Estimates, from a fitted model

# ML-estimated m_e* [m0]; ML-estimated Debye temperature [kelvin]; ML-estimated room-temperature thermal conductivity [W/(m K)]; ML-estimated band-gap energy [electronvolts]; ML-estimated high-frequency dielectric constant
magnesium tin oxide MgSnO3 is 0.351 560 11.5 4.6 3.4
Mg3ZnCd3Ga2Se10 is 0.167 220 1.70 2.6 5.5
In1.7Sn0.12Hg1.15Ge0.03O4 is 0.224 290 2.76 2.9 4.6
Cd1.45In0.99Sc0.11Sn0.45O4 is 0.211 370 3.68 3.0 4.2
holmium dysprosium aluminum chloride Ho0.06Dy0.94Al3Cl12 is 1.36 170 0.89 6.5 2.6
K6Ge2Se7 is 0.99 180 0.92 2.4 4.0
K3Na2Zn3Sn2As5 is 0.224 230 1.19 0.9 9
InGaZn1.7Mg0.3S5 is 0.247 300 2.70 3.1 5.3
zinc gallium aluminum oxide ZnGa0.8Al1.2O4 (Fd-3m, #227) is 0.353 660 8.3 5.6 3.3
aluminum indium arsenide Al0.25In0.75As is 0.0501 270 7.1 0.9 11
strontium nitride Sr3N2 is 0.258 290 2.41 1.0 6.0
InAs0.45P0.55 is 0.0495 270 17.4 0.9 10
barium praseodymium tantalum oxide Ba2PrTaO6 is 0.68 350 1.81 4.3 4.4
zinc cadmium selenide Zn0.96Cd0.04Se (F-43m, #216) is 0.139 270 8.1 2.6 6.0
nickel chloride NiCl is 3.79 230 13.1 1.7 5.0
scandium mercury cadmium telluride Sc6Hg8Cd5Te22 is 0.300 140 0.61 0.8 10
In0.2Dy0.8GaZn3O6 is 0.300 430 8.9 3.4 3.6
copper bromide Cu5Br8 is 2.01 150 1.49 1.7 5.6
InAs0.52Sb0.48 is 0.0184 220 8.3 0.13 13
zinc mercury selenide Zn0.6Hg0.4Se is 0.070 200 1.08 1.0 7.9
MgBi2S4 (Fd-3m) is 0.335 210 1.10 1.3 9
OC0.94Ba0.06 is 8.5 210 3.74 4.9 2.4
sodium cadmium phosphide Na4CdP2 is 0.283 270 2.09 1.5 5.5
Cd1.45In1.1Sn0.4275Ge0.0225O4 is 0.196 360 3.60 2.9 4.2